Note: every value here is a machine-learned estimate of the named method's result; none was calculated or measured. Some random noise has been added.

Based on surrogate HSE06, the interstitial detachment energy (cost of moving the added interstitial far from the cluster, all species neutral) for an interstitial Pt atom added to a vacancy decorated with four Be on adjacent substitutional sites in silicon is estimated at 2.9 eV.
Surrogate HSE06 | a dopant-vacancy complex of composition Be3V in silicon with an extra C atom between lattice sites attached (remark: all defects neutral) | interstitial-to-cluster binding energy | about 3.84 eV
This section concerns a monovacancy with three Zn substituted in its first shell in Ge after capturing interstitial vanadium (remark: all defects neutral), whose interstitial trapping energy in surrogate HSE06 is 2.5 eV.
The entry for the first-neighbour pair formed by the As-on-Ge substitution and an extra S atom between lattice sites in SiGe, ordered as zinc blende (the real alloy is random) records the surrogate HSE06 neutral complex binding energy as 1.18 eV.
The surrogate HSE06 association energy (energy released on pairing, with all species neutral) for one Zr atom in an interstitial position and an extra B atom between lattice sites on neighbouring sites in SiGe, ordered as zinc blende (the real alloy is random) is 2.31 eV.
We consider the complex formed when a single O interstitial joins a cluster of two N substituted next to a vacancy in germanium (remark: all defects neutral), for which the surrogate HSE06 interstitial trapping energy is 2.24 eV.
In surrogate HSE06, the defect-defect binding energy associated with the Fe_i defect paired with the Re-on-Ge substitution at nearest-neighbour distance in SiGe, ordered as zinc blende (the real alloy is random) (remark: all defects neutral) is 1.8 eV.
Going by surrogate HSE06, the binding energy (energy released when two neutral defects form a neutral pair) for the Be_Ge substitutional defect and F substituting for Ge side by side in germanium should be 1.91 eV.
Estimated interstitial detachment energy (cost of moving the added interstitial far from the cluster, all species neutral) for a single Zn interstitial held at a single C4V defect in germanium (surrogate HSE06): 4.47 eV.
System: the nearest-neighbour pair of a single vanadium atom replacing Ge and substitutional C on the Ge site in SiGe, ordered as zinc blende (the real alloy is random); functional: surrogate HSE06; neutral-pair binding energy: 0.48 eV.
In this work, the binding energy (energy released when two neutral defects form a neutral pair) for germanium with substitutional Au on the Ge site sitting right next to As at a site normally held by Ge at the surrogate HSE06 level is about 1.1 eV.
This section concerns the Nb interstitial and the Zr_Ge substitutional defect side by side in SiGe, ordered as zinc blende (the real alloy is random) (remark: all defects neutral), whose pair binding energy in surrogate HSE06 is about 1.4 eV.
For the 1NN complex of Nb on the Ge sublattice with substitutional Pd on the Ge site in Ge (Fd-3m), we find the surrogate HSE06 complex binding energy (sum of the two neutral formation energies minus that of the neutral pair) to be about 1.9 eV.
